Predictions of a model fitted to DFT for materials that may not exist.

Within ML-r2SCAN, the (001) surface of titanium iron germanide (TiFeGe2) [P4/nmm] is found to have a N adsorption energy (r2SCAN) of -0.2 eV.
The (10-17) surface of thallium strontium telluride (Tl2SrTe2) [R-3m] was studied in ML-r2SCAN, where its O adsorption energy (r2SCAN) equals 1.0 eV.